Rough figures, taken from calculations and perturbed at random

- 4H-SiC, 1NN complex of one Cl atom in place of a host C atom with a single Ga atom replacing Si: approximate HSE06 transition level above valence band (+2/+1) 1.87 eV
- rock-salt MgO, nearest-neighbour configuration of the V_Mg defect and Ga substituting for Mg: approximate HSE06 -1/-3 charge-state transition energy above the VBM 6.61 eV
- alpha-quartz SiO2 in P3221, V_O defect immediately neighbouring one C atom in place of a host O atom: approximate HSE06 (remark: C_O–v_O(+2) has rearranged away from the named sites; the host may rearrange around C_O–v_O(+2); a lower state of C_O–v_O(+2) may be missing; C_O–v_O(+2) may not be converged; C_O–v_O(+1) has rearranged away from the named sites) thermodynamic +2/+1 level above the valence band 1.31 eV
- zinc-blende BAs, As-on-B substitution directly beside the As-on-B substitution: approximate HSE06 location of ε(+3/+2) above the valence band edge 0.1 eV